Machine-learning estimates, not calculations

According to ML-r2SCAN+rVV10, 413 MAX phase AlTi4N3(0001) deposited on cubic lead selenide (100) (remark: this method failed a lab check: work of separation) has a work of separation of 3.11 J/m².
According to ML-r2SCAN+rVV10, P63/mmc Ti(10-11) on I4/mcm Ir3Si(110) has a work of separation of 7.13 J/m².
At the ML-r2SCAN+rVV10 level, trigonal platinum disulfide (0001) deposited on vacancy-ordered double perovskite cesium zirconium chloride (111) shows a work of separation of 0.27 J/m².
According to ML-r2SCAN+rVV10, P42/nmc Nb4O5(100) on Fm-3m PaAs(100) has a work of separation of 2.82 J/m².
At the ML-r2SCAN+rVV10 level, P63/mmc K3Sb(0001) on Pa-3 MgTe2(100) shows a work of separation of 0.66 J/m².
According to ML-r2SCAN+rVV10, tetragonal TiGa3(101) deposited on fcc lead(111) has a work of separation of 1.55 J/m².
According to ML-r2SCAN+rVV10, a film of magnesium(0001) on Si-terminated pentamolybdenum trisilicide (110) (remark: this method has passed no lab check, and failed one on pairs that react) has a work of separation of 1.75 J/m².
At the ML-r2SCAN+rVV10 level, orthorhombic hafnium pentatelluride (010) deposited on fluorite-type mercuric fluoride (111) (remark: this method failed a lab check: work of separation) shows a work of separation of 0.44 J/m².
At the ML-r2SCAN+rVV10 level, Al(001) on PtCoO2(11−20) (delafossite structure) (remark: this method has passed no lab check, and failed one on pairs that react) shows a work of separation of 3.32 J/m².
According to ML-r2SCAN+rVV10, tetragonal CoPt(100) deposited on hexagonal Pt2Ge(10-11) has a work of separation of 3.63 J/m².
At the ML-r2SCAN+rVV10 level, fcc lead(111) deposited on tetragonal cadmium tin arsenide (101) (remark: this method failed a lab check: work of separation) shows a work of separation of 0.73 J/m².
At the ML-r2SCAN+rVV10 level, cubic niobium-germanium(110) deposited on monoclinic HgCdO2(11-1) (remark: this method failed a lab check: work of separation) shows a work of separation of 4.11 J/m².
According to ML-r2SCAN+rVV10, fcc rhodium(100) deposited on monoclinic neodymium disulfide (100) (remark: this method failed a lab check: work of separation) has a work of separation of 2.4 J/m².
At the ML-r2SCAN+rVV10 level, Pmmn Ag3Sn(001) on P63mc GaN(10-10) (remark: this method failed a lab check: work of separation) shows a work of separation of 1.26 J/m².
At the ML-r2SCAN+rVV10 level, I4/mmm Mn2Au(001) on R-3m CdCN2(01-12) (remark: this method failed a lab check: work of separation) shows a work of separation of 1.19 J/m².
At the ML-r2SCAN+rVV10 level, trigonal nickel ditelluride (0001) deposited on C15 HfMo2(111) shows a work of separation of 3.11 J/m².
According to ML-r2SCAN+rVV10, monoclinic Co2Al9(101) deposited on hexagonal niobium diboride (0001) has a work of separation of 4.57 J/m².
At the ML-r2SCAN+rVV10 level, hexagonal SrPd5(0001) deposited on cubic zirconia(111) (remark: this method failed a lab check: work of separation) shows a work of separation of 1.29 J/m².
At the ML-r2SCAN+rVV10 level, cubic gallium phosphide (110) deposited on orthorhombic BaB2Se6(001) shows a work of separation of 0.29 J/m².
At the ML-r2SCAN+rVV10 level, cubic strontium sulfide (100) deposited on half-Heusler DyNiSb(110) shows a work of separation of 0.84 J/m².
At the ML-r2SCAN+rVV10 level, Pm-3m HfRu(111) on Fm-3m K2Te(111) (remark: this method failed a lab check: work of separation) shows a work of separation of 0.96 J/m².
At the ML-r2SCAN+rVV10 level, L10 NbIr(101) deposited on monoclinic molybdenum dioxide (100) shows a work of separation of 3.14 J/m².
According to ML-r2SCAN+rVV10, cubic barium stannate (110) deposited on cubic calcium selenide (100) has a work of separation of 0.78 J/m².
At the ML-r2SCAN+rVV10 level, cubic rubidium hexachloroplatinate (110) deposited on half-Heusler VFeSb(110) shows a work of separation of 1.51 J/m².
At the ML-r2SCAN+rVV10 level, orthorhombic zinc germanium nitride (010) deposited on orthorhombic germanium selenide (001) shows a work of separation of 1.03 J/m².
At the ML-r2SCAN+rVV10 level, bcc niobium(111) deposited on hexagonal Ti2InN(0001) shows a work of separation of 4.01 J/m².
At the ML-r2SCAN+rVV10 level, trigonal Sb2Te(0001) deposited on tetragonal CoPt(100) shows a work of separation of 2.25 J/m².
At the ML-r2SCAN+rVV10 level, CsCl-type PrCd(100) deposited on cubic SiGe(110) (remark: this method failed a lab check: work of separation) shows a work of separation of 2.63 J/m².
At the ML-r2SCAN+rVV10 level, perovskite Ti3AlC(100) deposited on tetragonal magnesium silicon arsenide (001) (remark: this method failed a lab check: work of separation) shows a work of separation of 2.41 J/m².
According to ML-r2SCAN+rVV10, bcc chromium(100) deposited on cubic manganese sulfide (100) (remark: this method failed a lab check: work of separation) has a work of separation of 1.6 J/m².
According to ML-r2SCAN+rVV10, I4/mcm Mo5Si3(100) on I41/amd LuVO4(110) (remark: this method failed a lab check: work of separation) has a work of separation of 1.13 J/m².
According to ML-r2SCAN+rVV10, Fm-3m Co2FeSi(100) on Fm-3m La(100) has a work of separation of 3.72 J/m².